A machine-learned model estimated all of the following values to approximate the stated functional; they are not calculations or measurements. Some random noise has been added.

System: vanadium at an interstitial site bound to a cluster of three C substituted next to a vacancy in Si (Fd-3m) (remark: all defects neutral); functional: ML-predicted HSE06; binding energy of the added interstitial: about 4.2 eV.
Using ML-predicted r2SCAN+rVV10, we find that the work of separation (relaxed, with the impurity staying on whichever surface gives the lower energy) for an overlayer of Ag(001) on Ru-ended RuSi(111) (caesium chloride structure) with 3/4 ML of H at the buried interface (remark: this method has passed no lab check, and failed one on pairs that react) is 1.9 J/m².
For a system consisting of Cr on the Si sublattice in the first coordination shell of the C-on-Si substitution in silicon, the ML-predicted HSE06 neutral-state binding energy is about 1.0 eV.
Within ML-predicted r2SCAN, the relaxed work of separation (cost per unit area of detaching the film, with the impurity on the more favourable face) for a film of Ru(0001) on γ-LiAlO2-type LiAlO2(100) with C impurities at 1.4e15 cm⁻² at the interface (remark: not checked against measurements) comes to 0.1 J/m2.
The predicted defect binding energy (pair and separate parts all uncharged, positive means bound) for the nearest-neighbour configuration of Ru at an interstitial site and the Ni_Si substitutional defect in SiGe (F-43m), using ML-predicted HSE06, is 1.6 eV.
In the ML-predicted r2SCAN description of an interstitial Hf atom placed at the amorphous Sc0.9Hf0.1O1.55-on-Si(001) interface (remark: an idealized interface; a learned potential made the glass), the energy of segregation (dopant at the optimal interface site minus dopant in the semiconductor) is -1.81 eV.
ML-predicted HSE06 complex binding energy (sum of the two neutral formation energies minus that of the neutral pair) for interstitial Li with substitutional Fe on the Mo site as its nearest neighbour in bulk 2H-MoS2: about 1.2 eV.
The entry for the Pd(111)/PdCoO2(01-12) (delafossite structure) interface after the addition of 4.8 O atoms per square nanometre (remark: not checked against measurements) records the ML-predicted r2SCAN relaxed separation work as about 1.1 J/m2.
When the Re(0001)/CrB-type VB(111) interface after the addition of 1.1e15 C atoms per square centimetre (remark: not checked against measurements) is treated with ML-predicted r2SCAN, the work of separation after relaxation is 4.2 J/m2.
With exchange and correlation described by ML-predicted r2SCAN, the segregation energy (dopant energy at the best interface site minus that inside the semiconductor) for Zn on the Si sublattice at the interface of Pt3Sn on Si(001) (remark: an idealized interface) is about -1.9 eV.
The ML-predicted r2SCAN result for the segregation energy (final minus initial energy as the dopant leaves the semiconductor interior for the best interface site) of one Cl atom in an interstitial position at the interface between TaCr2 and Si(111) (remark: an idealized interface) is about -2.5 eV.
Next is In(101) on 4H-type SiC(11-20) with F at an areal density of 12.1 nm^-2 between them (remark: this method failed its lab check), where ML-predicted r2SCAN+rVV10 puts the relaxed work of adhesion at about 2.39 J/m².
ML-predicted r2SCAN+rVV10 puts the relaxed work of separation (impurity left on the energetically preferred surface) for the Ta(110)/MgO(110) (rock salt structure) interface after the addition of 5.7e14 B atoms per square centimetre (remark: this method failed a lab check: a work of adhesion's change between two substrates) at 2.8 J/m².
Estimated pair binding energy (neutral charge states, negative if unbound) for an extra O atom between lattice sites paired with interstitial Hf at nearest-neighbour distance in SiGe (F-43m) (ML-predicted HSE06): about 1.1 eV.
With the ML-predicted HSE06 functional, the defect-pair binding energy (all species neutral, positive for attraction) for interstitial Ti trapped at the Cd monovacancy in zinc-blende CdTe works out to 3.51 eV.
